# Approximate values from a learned model (not simulated directly)

BaGa2SiSe2S4 in Fdd2 / ML-HSE06+D3 / enthalpy of formation: -1.14 eV/atom
LaY4Se6 in Cmcm, (150) surface / ML-r2SCAN+rVV10 / work function φ: 3.21 eV
La2Al6Cr2Fe3Ag2 in Cmmm / ML-PBEsol / shear modulus G: 56 GPa
Sb2TeSe2 in R3m, No. 160, hydrogen in an interstitial position / an ML model of the study of a defect (r2SCAN+rVV10, against HSE06's band edges) (remark: further charges may be stable) / energy of formation of the defect with the Fermi energy at the gap centre, in the growth limit that favours it: 1.40 eV
LiTeO2Br in P2_1/m, No. 11 / ML-r²SCAN (remark: without LO-TO splitting) / highest-frequency Γ mode without LO–TO splitting: 719 cm⁻¹
TlHCO2 in Pnna, No. 52 / ML-HSEsol / static ε_r: 12.4
monolayer ZrS2 on Sn(101) / ML-r2SCAN+rVV10 with HSE06 band edges (remark: this method failed a lab check) / Schottky barrier height for electrons: 0.32 eV
Ba2PrSeO6 in C2/c, at 300 K / ML-r²SCAN / lattice thermal conductivity without isotope scattering: 1.36 W/(m·K)